Surrogate-model predictions for materials that may not exist

* NpScBr3 [No. 12]: ML-HSE06+D3 volume 28 Å³/atom
* Cd2Sc2Te5 [No. 12]: ML-DFT-r2SCAN volume 31 Å³/atom